These calculated values have been blurred a little, so none is exact

Calculations on a Ta–In defect pair (TaHf–InHf) in baddeleyite-type hafnia with approximate HSE06 yield a binding energy (positive if they attract) (In_Hf(-1) + Ta_Hf(+1) → In_Hf–Ta_Hf(0)) of 0.66 eV. With approximate HSE06, we obtain for a Zn–C defect pair (ZnGa–CO) in beta-gallium(III) oxide (C2/m) a binding energy (positive if they attract) (C_O(-1) + Zn_Ga(-1) → C_O–Zn_Ga(-2)) of -0.77 eV. Calculations on Sc on Zr's site next to Y on Zr's site in monoclinic ZrO2 (P21/c) with approximate HSE06 yield a binding energy (positive if they attract) (Fermi level at the conduction band's bottom) of -0.28 eV. With approximate HSE06, we obtain for C on N's site next to Ti on Si's site in β-Si3N4 (P63/m) a binding energy (positive if they attract) (Fermi level at the conduction band's bottom) of -1.31 eV. With approximate HSE06, we obtain for Sc on Hf's site next to Y on Zr's site in HfZrO4 (Pc) (an ordered alloy) a binding energy (positive if they attract) (between neutral defects) of 0.53 eV. Calculations on a Zr–B defect pair (ZrAl–BAl) in AlN (aluminum nitride) with approximate HSE06 yield a binding energy (positive if they attract) (B_Al(0) + Zr_Al(-1) → B_Al–Zr_Al(-1)) of 0.57 eV. Calculations on an O–Li defect pair (ON–LiGa) in GaN (gallium(III) nitride) with approximate HSE06 yield a binding energy (positive if they attract) (Li_Ga(0) + O_N(+1) → Li_Ga–O_N(+1)) of 1.26 eV. Calculations on a P–P defect pair (PSi–PSi) in 4H-silicon carbide (P6$_{3}$mc) with approximate HSE06 yield a binding energy (positive if they attract) (P_Si(+1) + P_Si(+1) → P_Si–P_Si(+2)) of -0.43 eV. Calculations on a F–F defect pair (FO–FO) in cubic yttria (Ia$\bar{3}$) with approximate HSE06 yield a binding energy (positive if they attract) (F_O(-1) + F_O(0) → F_O–F_O(-1)) of 0.54 eV. With approximate HSE06, we obtain for a F–Ca defect pair (FO–CaAl) in sapphire (aluminum oxide) a binding energy (positive if they attract) (Ca_Al(0) + F_O(+1) → Ca_Al–F_O(+1)) of 0.85 eV. With approximate HSE06, we obtain for a Sb–As defect pair (SbSi–AsSi) in Si (silicon) a binding energy (positive if they attract) (between neutral defects) of 0.15 eV.